| Crystal | Theory | Interfacial energy per unit area (γ<sub>int</sub>) [J m-2] |
|---|---|---|
| W5Si3 on Si(110), with segregated Hf | ML-r2SCAN | 0.91 |